Estimates, from a fitted model

Columns: ML-estimated highest phonon frequency [cm⁻¹]; ML-estimated volume per atom [Å^3]
Cu4Mo2I3: 285 22.2
CsAuGe2: 304 33.3
TlFeCo2OF8: 649 12.44
Ce3Fe7Ni3Ge3C3: 532 13.65
AgNiCr4S8: 396 17.37
K2SrAs2O7: 907 16.09
Sr2Ta6ZnMoO21: 961 12.90
SbTe4Au: 171 29.9
O14Sc5Sr5: 698 14.00
TbSc3Br12: 284 31.6
LiLaHo2Fe2O8: 723 11.73
K2Se2: 248 35.3
Eu2NI: 288 26.7
Li3V2I9: 316 32.2
CaNi2(PO4)2: 1154 11.05
Ce2ZrS6: 361 21.4
Nd2Al4O9: 869 11.23
BSeBr (P21/c): 961 25.9
NaNiS2: 387 17.69
Mn3Sn2S6: 323 20.5
Ge4Ga: 277 21.6
Sc2.16Ti0.84O4 (Fd-3m): 650 11.57
Dy3(BO3)S3: 1008 16.45
SnAs2S4: 379 24.1
Cs3VS8: 544 30.0
Er0.25La0.75GaGe: 255 22.2
NbTm3O7: 869 12.84
Cl4Pd3: 366 22.3
K3RuO8: 913 15.10
Lu6Be3SO15: 1126 12.11
Sr2MnTeO6: 732 12.98
Pr3IrBr3: 207 30.5